Estimated by a model fitted to DFT

Within estimated r2SCAN+rVV10, an AlInAs2(112) [P-4m2] [zincblende (110)]/Sc2Te3(001) [Fddd] stack is found to have an ideal work of separation of 1 J m⁻². a TaRu(101) [P4/mmm]/CuInTe2(103) [I-42d] stack was studied in estimated r2SCAN+rVV10 (remark: this method failed a lab check: work of separation), where its ideal work of separation equals 2.22 J m⁻². Within estimated r2SCAN+rVV10, Pm-3m ThRh3(111) on P63/mmc ZrNi3(10-10) is found to have an ideal work of separation of 4.1 J m⁻². Within estimated r2SCAN+rVV10, a Ta2AlC(0001) [P63/mmc]/CuAlTe2(103) [I-42d] stack (remark: this method failed a lab check: work of separation) is found to have an ideal work of separation of 2.69 J m⁻². a Pb(111) [Fm-3m]/Hf3Si2(100) [P4/mbm] stack was studied in estimated r2SCAN+rVV10, where its ideal work of separation equals 2.08 J m⁻². Within estimated r2SCAN+rVV10, a Co2MnSi(111) [Fm-3m]/Pd(111) [Fm-3m] stack is found to have an ideal work of separation of 4.22 J m⁻². Within estimated r2SCAN+rVV10, In(101) on B-ended YB2(0001) (aluminium diboride structure) (remark: this method has passed no lab check, and failed one on pairs that react) is found to have an ideal work of separation of 2.43 J m⁻². Within estimated r2SCAN+rVV10, Pm-3m Ca3SnO(110) on R-3m Ba2NF(10-14) is found to have an ideal work of separation of 0.88 J m⁻². Within estimated r2SCAN+rVV10, R-3m RbTmS2(0001) on P212121 Rb2S5(001) is found to have an ideal work of separation of 0.36 J m⁻². the Na(110)–MoN-ended δ-MoN-structured MoN(11−20) interface was studied in estimated r2SCAN+rVV10 (remark: this method has passed no lab check, and failed one on pairs that react), where its ideal work of separation equals 1.23 J m⁻². a PtSb(10-10) [P63/mmc]/Nb2AlC(0001) [P63/mmc] stack was studied in estimated r2SCAN+rVV10, where its ideal work of separation equals 3.41 J m⁻². Within estimated r2SCAN+rVV10, a Ti3AlN(110) [Pm-3m]/Hf2S(0001) [P63/mmc] stack is found to have an ideal work of separation of 4.03 J m⁻². a Cu3Ge(001) [Pmmn]/Co2FeAl(100) [Fm-3m] stack was studied in estimated r2SCAN+rVV10, where its ideal work of separation equals 3.66 J m⁻². a Co(10-10) [P63/mmc]/Cu2ZnSnS4(001) [I-4] stack was studied in estimated r2SCAN+rVV10 (remark: this method failed a lab check: work of separation), where its ideal work of separation equals 2.12 J m⁻². Within estimated r2SCAN+rVV10, I41/amd Sn(101) on Pnma CaH2(100) (remark: this method failed a lab check: work of separation) is found to have an ideal work of separation of 0.72 J m⁻². Fm-3m TiC(100) on Fm-3m CaF2(110) was studied in estimated r2SCAN+rVV10 (remark: this method failed a lab check: work of separation), where its ideal work of separation equals 0.64 J m⁻². Within estimated r2SCAN+rVV10, a VIr3(100) [Pm-3m]/MgGeN2(010) [Pna21] stack (remark: this method failed a lab check: work of separation) is found to have an ideal work of separation of 3.99 J m⁻². a Mo2GaC(0001) [P63/mmc]/Cr2O3(01-12) [R-3c] stack was studied in estimated r2SCAN+rVV10 (remark: this method failed a lab check: work of separation), where its ideal work of separation equals 2.94 J m⁻². Within estimated r2SCAN+rVV10, the La(001)–FeB-structured TiSi(210) interface (remark: this method has passed no lab check, and failed one on pairs that react) is found to have an ideal work of separation of 2.14 J m⁻². Within estimated r2SCAN+rVV10, Pm-3m NbRh3(100) on Pnma MoO3(100) (remark: this method failed a lab check: work of separation) is found to have an ideal work of separation of 2.17 J m⁻². an Ag(111) [Fm-3m]/K(110) [Im-3m] stack was studied in estimated r2SCAN+rVV10, where its ideal work of separation equals 0.94 J m⁻². a Co2MnSn(111) [Fm-3m]/TaSi2(0001) [P6422] stack was studied in estimated r2SCAN+rVV10, where its ideal work of separation equals 4.69 J m⁻². a Pd4Se(100) [P-421c]/YSi2(10-11) [P6/mmm] stack was studied in estimated r2SCAN+rVV10, where its ideal work of separation equals 3.57 J m⁻². Within estimated r2SCAN+rVV10, a CdSe(10-10) [P63mc]/Sb2TeSe2(0001) [R3m] stack is found to have an ideal work of separation of 0.33 J m⁻². Pbcm PbO(100) on P-3m1 SrMg2N2(10-11) was studied in estimated r2SCAN+rVV10, where its ideal work of separation equals 0.45 J m⁻². a Co2FeAl(111) [Fm-3m]/PbI2(0001) [P63mc] stack was studied in estimated r2SCAN+rVV10 (remark: this method failed a lab check: work of separation), where its ideal work of separation equals 1.05 J m⁻². a Rh(111) [Fm-3m]/KO(110) [Cmce] stack was studied in estimated r2SCAN+rVV10 (remark: this method failed a lab check: work of separation), where its ideal work of separation equals 1.07 J m⁻². Within estimated r2SCAN+rVV10, a TiH2(112) [I4/mmm]/W2C(101) [Pbcn] stack is found to have an ideal work of separation of 3.84 J m⁻². Within estimated r2SCAN+rVV10, a Mo5Si3(100) [I4/mcm]/YSb(100) [Fm-3m] stack is found to have an ideal work of separation of 2.37 J m⁻². Within estimated r2SCAN+rVV10, an Y2C(0001) [R-3m]/ZrRu(110) [Pm-3m] stack is found to have an ideal work of separation of 2.79 J m⁻². Within estimated r2SCAN+rVV10, a Ta(111) [Im-3m]/YH2(111) [Fm-3m] stack is found to have an ideal work of separation of 2.18 J m⁻². a Ni(110) [Fm-3m]/Nb3Te(111) [Pm-3n] stack was studied in estimated r2SCAN+rVV10, where its ideal work of separation equals 4.17 J m⁻².